compound  space group  case  method  remark  result
amorphous Fe91B6Si3  -  -  ML-DFT (r2SCAN)  a learned potential made the glass  formation energy 0.08 eV/atom
PdTe₂Th  No. 156  missing Te atom (VTe), Δμ at the growth limit of lowest defect ΔH_f  ML-r2SCAN with HSE06 band edges  further charges may be stable  formation energy with Fermi level in mid gap 2.56 eV
single-layer arsenene on a niobium(100) electrode  -  -  ML-r2SCAN+rVV10 with HSE06 band edges  this method failed a lab check  electron barrier 1.22 eV
amorphous Sc37N49P10H4 at 3.013 g/cm³  -  -  ML-r2SCAN+rVV10  a learned potential made the glass  Young's modulus 249 GPa
rhenium(0001)/α-cristobalite-type silica(001) stack  -  -  ML-r2SCAN+rVV10 with HSE06 band edges  -  electron barrier 3.37 eV
junction between Zn₀.₄₃₇₅Mg₀.₅₆₂₅S₀.₅₆₂₅Te₀.₄₃₇₅ and indium phosphide grown on InP(001)  -  -  ML-HSE06+SOC  this method failed a lab check  electron barrier from the first layer into the second -0.82 eV
Cu2UF6  P-3  -  ML-r2SCAN+U and HSE06  -  electronic permittivity 3.25
body-centered tetragonal In  -  dilute Cu solute  ML-DFT (r2SCAN)  -  heat of solution from its element 0.77 eV
Ba7Ir12B12  R-3m  B and Ir on each other's sites, charge: 0  ML-DFT (r2SCAN)  -  energy to exchange two nearby atoms 2.61 eV
amorphous SiO₂–HfO₂ dielectric stack incorporating a layer of La–W–O with cation fractions of 50% La and 50% W  -  -  ML-DFT (r2SCAN)  a learned potential made the glass; this method failed a lab check; the HfO2 is largely crystalline  threshold shift -0.418 V
ScIn5O4  R-3m  (01-12) surface  ML-RPBE  -  adsorption energy of CH3 by RPBE 0.87 eV
AsGaMg₂N₄  No. 31  (010) slab  ML-DFT (r2SCAN)  -  ionization potential 4.64 eV
C₇H₆NNaO₃S₂  No. 19  (001) slab, from the bulk band edges  ML-r2SCAN+rVV10  -  ionization potential 5.33 eV
Nb3Os on ZnO(000-1)  -  -  ML-r2SCAN with HSE06 band edges  this method failed a lab check  electron barrier 0.17 eV
Ba₂Cu₂HgO₆Sr  No. 123  (101) slab  ML-DFT (r2SCAN)  -  ionization potential 3.55 eV
junction between GaP₀.₅Sb₀.₅ and In₀.₂₅Al₀.₇₅P grown on GaP(001)  -  -  ML-HSE06+SOC  this method failed a lab check  hole barrier from the first layer into the second 1.46 eV
non-crystalline LuGaSe (atomic ratio Lu:Ga:Se = 30:18:52)  -  -  ML-r2SCAN with HSE06's shift  a learned potential made the glass; this method failed a lab check  predicted Tauc gap 2.35 eV
non-crystalline GeSbSe (atomic ratio Ge:Sb:Se = 11:38:51)  -  -  ML-r2SCAN with HSE06's shift  a learned potential made the glass; this method failed a lab check  predicted Tauc gap 0.96 eV
BeY₃Zr₂  No. 166  -  ML-DFT (r2SCAN)  -  bulk modulus 58 GPa
AlRhTi  No. 63  -  ML-DFT (r2SCAN)  -  shear modulus 78 GPa
LaAg8Al4  I4/mmm  (100) surface  ML-DFT (r2SCAN)  -  adsorption energy of F by r2SCAN -1.95 eV
CoIO₆Te  No. 149  -  ML-r2SCAN+U  -  static permittivity 11.4
Cr₃Ga₂Ti₃  No. 25  -  ML-DFT (r2SCAN)  -  plasma frequency 2.19 eV
Ca₂O₆SrW  No. 148  -  ML-DFT (r2SCAN)  -  mean electron mass 1.50 electron masses
AgBe₂F₆Na  No. 15  -  ML-DFT (r2SCAN)  -  hole mass 20.4 m_e
R-3m Ti5Al2C3(0001) on P-421m AgYTe2(001)  -  -  ML-r2SCAN+rVV10  this method failed a lab check  work of separation 2.22 J/m²
Sb₅Zn₆  No. 15  (201̄) slab  ML-RPBE  -  adsorption energy of H by RPBE 0.18 eV
BNaSi  No. 194  -  ML-DFT (r2SCAN)  -  predicted band gap 0.07 eV
Al₇AuScTi₇Zn₁₆  No. 186  -  ML-DFT (r2SCAN)  -  energy of formation -0.33 eV per atom
monolayer MoSSe (S side down) on Td-MoTe2  -  -  ML-r2SCAN+rVV10  -  unrelaxed work of separation 0.28 J/m²
V2O3  R-3  (21-34) surface, from the bulk band edges  ML-hybrid DFT (HSE06)  -  ionization potential 5.17 eV
junction between gallium nitride and In₀.₃₁₂₅Al₀.₆₈₇₅N grown on Al₀.₅Ga₀.₅N(101̄0)  -  -  ML-HSE06+SOC  this method failed a lab check  electron barrier from the first layer into the second -0.28 eV